A machine-learned model estimated all of the following values to approximate the stated functional; they are not calculations or measurements. Some random noise has been added.

For the binding energy (positive if they attract) (between neutral defects) of sulfur on the oxygen site next to sodium at an interstitial site in cubic Sc2O3 (#206), surrogate HSE06 yields 0.2 eV.
The interstitial trapping energy obtained with surrogate HSE06 for a vacancy whose nearest neighbours include three Te in diamond cubic elemental silicon (Fd-3m) after capturing the Ag interstitial (remark: all defects neutral) is about 1.9 eV.
Using surrogate HSE06, we find that the complex binding energy (sum of the two neutral formation energies minus that of the neutral pair) for the nearest-neighbour pair of an extra Co atom on the monolayer and a single Br atom replacing Se in single-layer WSe₂ is 2.17 eV.
For an interstitial Mo atom placed at the RhSi-on-SiGe(001) interface (remark: an idealized interface), the segregation energy (minimum dopant energy over interface sites minus its energy within the semiconductor) at the surrogate r²SCAN level of theory is -1.8 eV.
For the film-substrate work of separation (including relaxation, with the impurity remaining on the surface where it is more stable) of TiO₂(110) (rutile structure) covered first with O at 1 monolayer coverage and then with Al(001) (remark: this method failed a lab check: a work of adhesion's change between two substrates), surrogate r²SCAN+rVV10 yields about 2.6 J/m².
When In substituting for Ge where Ni₃Si meets Ge(110) (remark: an idealized interface) is treated with surrogate r²SCAN, the minimum segregation energy (interface minus semiconductor interior, at the most favourable site) is -1.0 eV.
The short answer is that the surrogate HSE06 binding energy (positive if they attract) (between neutral defects) for a pair made of Ba replacing Cu and La replacing Cu (Ba$_{\mathrm{Cu}}$–La$_{\mathrm{Cu}}$) in cuprite (red copper oxide) is about 0.59 eV.
Estimated neutral binding energy (referenced to the two isolated neutral defects, positive if pairing is favoured) for a pair of adjacent defects in single-layer WS₂ comprising F on the S sublattice and an adsorbed Al atom (surrogate HSE06): about 0.9 eV.
For Sn(100) bonded to Ga₂O₃(100) (β-gallia structure) with 2.4e14 atoms/cm² of F in between (remark: this method failed a lab check: a work of adhesion's change between two substrates), we find the surrogate r²SCAN+rVV10 work of separation (relaxed, with the impurity staying on whichever surface gives the lower energy) to be 0.4 J/m².
System: the interface between W(110) and Ta-terminated TaN(10-12) (tungsten carbide structure) containing B at a coverage of 0.83 ML (remark: not checked against measurements); functional: surrogate r²SCAN; work of separation: 4.9 J/m².
The impurity-modified work of separation that surrogate r²SCAN assigns to a film of Ag(111) on ZrO₂(111) (baddeleyite structure) with 1.0e15 atoms/cm² of F at the interface (remark: not checked against measurements) is about 1.3 J/m².
For a substitutional Si atom placed at the Li-on-Ge(110) interface (remark: an idealized interface), we find the surrogate r²SCAN interface segregation energy (referenced to the dopant inside the semiconductor, negative if the best interface site attracts it) to be 0.14 eV.
The binding energy (positive if bound) for neutral defects that surrogate HSE06 assigns to interstitial Ni next to interstitial Zn in diamond-cubic Ge (Fd-3m) is about 0.31 eV.
Entry for the Pd₃Sn/SiGe(110) heterointerface hosting a single Mn interstitial (remark: an idealized interface): surrogate r²SCAN segregation energy = about -1.90 eV.
Evaluating the relaxed work of separation (impurity left on the energetically preferred surface) for the Na(110)/SrF₂(111) (fluorite structure) interface after the addition of 11.1 atoms/nm² of F (remark: this method failed a lab check: a work of adhesion's change between two substrates) with surrogate r²SCAN+rVV10 gives 0.63 J/m².
Evaluating the work of separation after relaxation for Cu(111) in contact with V₂O₅(001) (shcherbinaite structure) across an interface containing 12.2 B atoms per square nanometre (remark: this method failed a lab check: a work of adhesion's change between two substrates) with surrogate r²SCAN+rVV10 gives about 1.7 J/m².
For Sb on the Mo sublattice and the Mo adatom on neighbouring sites in single-layer MoTe₂ (remark: all defects neutral), the binding energy at the surrogate HSE06 level of theory is 2.51 eV.
